Surrogate-model predictions

- cubic Rh(100)/rhombohedral KLaTe2(11-20) stack: ML-estimated r2SCAN+rVV10 (remark: this method failed a lab check: work of separation) work per unit area to separate the interface into two free surfaces 1.96 J/m^2